| formula | space group | theory | mean κ$_{lat}$ at 300 K with no phonon–isotope scattering (r2SCAN phonon BTE) [W m⁻¹ K⁻¹] |
|---|---|---|---|
| La2Fe2O5S2 | C2/m | ML-r2SCAN | 3.8 |